Estimated by a model fitted to DFT

P6/mmm NdGa2(0001) on P4/mmm PdHg(110) by ML-estimated r2SCAN+rVV10 -> work of separation (WoS) 2.5 J/m2
Pm-3m MgPd(111) on Pm-3m NdCd(100) by ML-estimated r2SCAN+rVV10 -> work of separation (WoS) 2.8 J/m2
hexagonal chromium aluminum carbide (0001)/hexagonal Pt₂Ge(11-21) by ML-estimated r2SCAN+rVV10 -> work of separation (WoS) 4.43 J/m2
tetragonal Cr₅B₃(101)/hexagonal gallium nitride (11-20) by ML-estimated r2SCAN+rVV10 (remark: this method failed a lab check: work of separation) -> work of separation (WoS) 3.12 J/m2